Within ML-r2SCAN+rVV10, orthorhombic AgNa5As2 in Immm is found to have an estimated electronic band gap of 0.36 eV.

Within ML-r2SCAN, orthorhombic SbIF4 in Amm2 is found to have an estimated electronic band gap of 1.57 eV.

Within ML-r2SCAN, monoclinic Li6Au3In in C2/m is found to have an estimated electronic band gap of 0.00 eV.

Within ML-r2SCAN, Mg4Zn7Pt4Au in Amm2 is found to have an estimated electronic band gap of 0.00 eV.